# Approximate values from a learned model for real and hypothetical materials (not calculations)

When SrRu₂SnBi (#129) is calculated with ML-r2SCAN meta-GGA, the formation enthalpy is -0.22 eV per atom.
When ZrPtRhGaMg (#129) is calculated with ML-r2SCAN meta-GGA, the intraband plasma frequency is 4.08 eV.
When amorphous Si57Sb6Se37 is calculated with ML-HSE06 hybrid DFT (remark: a learned potential made the glass), the estimated energy gap excluding band tails is 2.07 eV.
When P4/nmm SnO(001) on F-43m SiC(100), fit 2 is calculated with ML-r2SCAN+rVV10 with HSE06 band edges, the valence-band edge of SnO above that of SiC is 1.66 eV.
When a Pd(001)/Re-ended ReB₂(0001) stack is calculated with ML-r2SCAN+rVV10 (remark: this method failed a lab check), the reversible work per unit area to separate the interface into two free surfaces is 5.02 J/m2.
When Zn on Ga's site in Ga5O7(OH) (P63mc) is calculated with an ML model of the study of a defect (r2SCAN, against HSE06's band edges, with one trapped carrier's self-interaction removed) (remark: further charges may be stable), the E_f(defect) at E_F = (E_V + E_C)/2 for the most favorable chemical potentials is 0.92 eV.
When Ba₄Po₃TeS₄O₂₄ (#1) is calculated with ML-r2SCAN meta-GGA, the r2SCAN electronic dielectric constant is 3.45.
When a (100)-oriented surface of LaTi₄N (#15) is calculated with ML-r2SCAN meta-GGA, the workfunction is 3.11 eV.
We ran ML-r2SCAN+U on AlMoO₃ (#166) (temp. 300 K) and found that its lattice contribution to thermal conductivity in the isotopically pure limit is 37 W/(m·K).
When Si0.125Ge0.875/Si0.09375Ge0.90625 on Si0.75Ge0.25(001) is calculated with ML-HSE06 + SOC (remark: this method failed a lab check), the valence-band edge of Si₀.₁₂₅Ge₀.₈₇₅ above that of Si₀.₀₉₃₇₅Ge₀.₉₀₆₂₅ is -0.04 eV.
When HfThGe₄N₈ (#10) is calculated with ML-r2SCAN, averaged at 300 K, over all directions, the average effective mass of holes is 1.80 m₀.
We ran ML-HSE06 hybrid DFT on FeIn(BO₃)₂ (#148) and found that its high-frequency dielectric constant is 3.78.